Estimates for ideal, clean interfaces

Fm-3m TbTe(100) on P21/m V2O5(001) / ML-r²SCAN+rVV10 (remark: this method failed a lab check: work of separation) / work of separation: 2.1 J/m²
R-3c IrF3(0001) on I41/a SrAu2O4(110) / ML-r²SCAN+rVV10 / work of separation: 2.2 J/m²
film of cubic Ir3Ge7(110) on cubic YbHg(110) / ML-r²SCAN+rVV10 / work of separation: 2.4 J/m²
film of α-Ga(001) on orthorhombic CaTiO3(010) / ML-r²SCAN+rVV10 (remark: this method failed a lab check: work of separation) / work of separation: 0.8 J/m²